{"formula": "a-Al–Nb–Hf–O (12.8 at.% Al, 11.1 at.% Nb, 9.7 at.% Hf and 66.4 at.% O)", "xc": "ML-r2SCAN", "remark": "a learned potential made the glass", "static dielectric constant": 15.9}
{"formula": "a-Na–Hf–B–O (42.3 at.% Na, 9.9 at.% Hf, 2.7 at.% B and 45.1 at.% O)", "xc": "ML-r2SCAN", "remark": "a learned potential made the glass", "static dielectric constant": 9.8}
{"formula": "amorphous As52Ge20Se28", "xc": "ML-r2SCAN", "remark": "a learned potential made the glass", "static dielectric constant": 13.9}
{"formula": "a-Ti–Ta–La–Si–O (12.3 at.% Ti, 9.9 at.% Ta, 8.6 at.% La, 2.3 at.% Si and 66.9 at.% O)", "xc": "ML-r2SCAN", "remark": "a learned potential made the glass", "static dielectric constant": 21.9}
{"formula": "a-Si–Al–W–O–N (24 at.% Si, 8.3 at.% Al, 2.4 at.% W, 60 at.% O and 5.2 at.% N)", "xc": "ML-r2SCAN", "remark": "a learned potential made the glass", "static dielectric constant": 5.08}
{"formula": "a-TaH (atomic ratio Ta:H = 57:43, density 1.839 g/cm³)", "xc": "ML-r2SCAN", "remark": "a learned potential made the glass", "static dielectric constant": 15.9}
{"formula": "a-TiGeSe (atomic ratio Ti:Ge:Se = 48:29:23)", "xc": "ML-r2SCAN", "remark": "a learned potential made the glass", "static dielectric constant": 18.0}
{"formula": "a-Mg–Ta–O–N (31.3 at.% Mg, 14.7 at.% Ta, 25.9 at.% O and 28.1 at.% N)", "xc": "ML-r2SCAN", "remark": "a learned potential made the glass", "static dielectric constant": 15.9}
{"formula": "a-Zr–Al–Mg–O (27.6 at.% Zr, 5.2 at.% Al, 2.1 at.% Mg and 65.1 at.% O)", "xc": "ML-r2SCAN", "remark": "a learned potential made the glass", "static dielectric constant": 21.2}
{"formula": "a-Hf–Al–Nb–Zr–O (14.9 at.% Hf, 8.8 at.% Al, 5.4 at.% Nb, 4.7 at.% Zr and 66.1 at.% O)", "xc": "ML-r2SCAN", "remark": "a learned potential made the glass", "static dielectric constant": 18.0}
{"formula": "amorphous Ge18Te73Sb9", "xc": "ML-r2SCAN", "remark": "a learned potential made the glass", "static dielectric constant": 33.0}
{"formula": "a-Ta–Nb–Al–O (21.9 at.% Ta, 5.2 at.% Nb, 2 at.% Al and 70.8 at.% O)", "xc": "ML-r2SCAN", "remark": "a learned potential made the glass", "static dielectric constant": 18.4}